Surrogate-model predictions

diamond cubic Si (space group Fd-3m), 1NN complex of Ta at a site normally held by Si with Pt substituting for Si by ML-HSE06 -> binding energy when E_F lies at mid-gap 0.68 eV
wurtzite BeO (space group P63mc), Na occupying one Be site and substitutional Y on the Be site side by side by surrogate HSE06 -> binding energy (positive if they attract) (Na_Be(+1) + Y_Be(+1) → Na_Be–Y_Be(+2)) 0.34 eV
crystalline InGaZnO4, with Ga and Zn ordered in rows, W on the Zn sublattice in the first coordination shell of the Sr_Zn substitutional defect by surrogate HSE06 -> fixed-charge binding energy (q = +4) 0.08 eV
wurtzite AlN (space group P63mc), interstitial Mn next to one H atom in an interstitial position by ML-estimated HSE06 -> binding energy (positive if they attract) (H_i(-1) + Mn_i(0) → H_i–Mn_i(-1)) 0.43 eV
4H-SiC, F_i-N_i pair by ML-predicted HSE06 -> binding energy at E_F = the conduction band's bottom 0.45 eV
β-Ga2O3 (space group C2/m), K on the Ga site next to an O atom at an interstitial site by estimated HSE06 -> energy gain upon K_Ga(-1) + O_i(0) → K_Ga–O_i(-1) 1.55 eV
rutile TiO2, Sn_Ti substitution paired with an extra, interstitial cobalt atom by ML-HSE06 -> binding energy at E_F = mid-gap 0 eV
zinc-blende ZnS, Te-on-S substitution next to an interstitial C atom by surrogate HSE06 -> binding energy for E_F pinned at mid-gap 0.43 eV
wurtzite ZnO (space group P63mc), In on Zn's site next to P on O's site by ML-estimated HSE06 -> binding energy (attraction positive) for In_Zn(+1) + P_O(+1) → In_Zn–P_O(+2) -0.43 eV
polar orthorhombic HfO2, single Be interstitial immediately neighbouring one Si atom in place of a host Hf atom by ML-estimated HSE06 -> binding energy of the pair in charge state +2 1.18 eV
monoclinic ZrO2 (space group P21/c), P_Zr-V_Zr pair by surrogate HSE06 -> charge-conserving binding energy for P_Zr(+1) + v_Zr(-4) → P_Zr–v_Zr(-3) 2.02 eV
quartz (SiO2) (space group P3221), interstitial Li in the first coordination shell of the Na interstitial by surrogate HSE06 -> binding energy for all-neutral constituents 3.48 eV
theta-Al2O3, complex of Li at an interstitial site and the F_O substitutional defect at nearest-neighbour separation by ML-HSE06 -> energy lowering upon pairing, F_O(+1) + Li_i(+1) → F_O–Li_i(+2) -0.56 eV
alpha-quartz GeO2 (space group P3121), La_Ge-Cl_i complex by ML-HSE06 -> binding energy (positive if they attract) (La_Ge(-1) + Cl_i(-1) → La_Ge–Cl_i(-2)) 0.31 eV
In0.5Ga0.5As, with In and Ga in alternate (001) planes (the real alloy is mostly random), nearest-neighbor pair of a W_In substitution and C substituting for In by surrogate HSE06 -> binding energy (positive if they attract) (between neutral defects) 0.08 eV
C (space group Fd-3m), H_i-K_i complex by estimated HSE06 -> association energy for H_i(+1) + K_i(+1) → H_i–K_i(+2) -0.56 eV
Hf0.5Zr0.5O2 in hafnia's polar orthorhombic form, with Hf and Zr in alternate (001) planes, Ge on Hf's site next to Se on O's site by estimated HSE06 -> charge-conserving binding energy for Ge_Hf(-2) + Se_O(0) → Ge_Hf–Se_O(-2) 0.8 eV
α-GaN, Mg_Ga-Cu_i pair by surrogate HSE06 -> binding energy (attraction positive) for Mg_Ga(-1) + Cu_i(+1) → Mg_Ga–Cu_i(0) 0.88 eV
HfSiO4 (space group I41/amd), As substituting for Hf next to the Hf vacancy by ML-predicted HSE06 -> binding energy (positive if they attract) (between neutral defects) 2.89 eV
Cu2O (space group Pn-3m), Ge on the Cu sublattice with a single C interstitial as its nearest neighbour by surrogate HSE06 -> pair binding energy (Ge_Cu(+1) + C_i(0) → Ge_Cu–C_i(+1)) 0.65 eV
bixbyite In2O3 (space group Ia-3), Ag on In's site next to Mg on In's site by ML-estimated HSE06 -> binding energy associated with Ag_In(-1) + Mg_In(-1) → Ag_In–Mg_In(-2) -0.08 eV
fluorite CeO2, interstitial hydrogen beside chlorine on the oxygen site by ML-predicted HSE06 -> charge-neutral pair binding energy 0.21 eV
CaF2 (space group Fm-3m), Cd on Ca's site next to Ga on Ca's site by ML-HSE06 -> energy gain upon Cd_Ca(0) + Ga_Ca(-1) → Cd_Ca–Ga_Ca(-1) 0.4 eV
molybdenite (MoS2) (space group P63/mmc), silicon substituting for sulfur beside silicon substituting for sulfur by surrogate HSE06 -> E_B (neutral) 1.27 eV
2H-WSe2 (space group P63/mmc), complex of Cd replacing a W atom and Lu on the W site by ML-HSE06 -> binding energy of the complex formed via Cd_W(-2) + Lu_W(-1) → Cd_W–Lu_W(-3) -0.42 eV
tetragonal SrTiO3, magnesium replacing a titanium atom next to yttrium on the strontium site by ML-estimated HSE06 -> binding energy (positive if they attract) (Mg_Ti(-2) + Y_Sr(+1) → Mg_Ti–Y_Sr(-1)) -0.01 eV
zinc-blende AlAs, 1NN complex of the Cl_As substitutional defect with one F atom in place of a host As atom by estimated HSE06 -> binding energy (positive if they attract) (between neutral defects) 1.29 eV
2H-WS2 (space group P63/mmc), C at an interstitial site in the first coordination shell of Mg on the W sublattice by ML-HSE06 -> complex binding energy for total charge 0 2.9 eV
periclase (MgO), Al_Mg-C_Mg pair by surrogate HSE06 -> energy lowering upon pairing, Al_Mg(+1) + C_Mg(-2) → Al_Mg–C_Mg(-1) 1.46 eV
β-Si3N4 (space group P63/m), C on N's site next to Zr on Si's site by surrogate HSE06 -> complex binding energy for total charge +1 -0.3 eV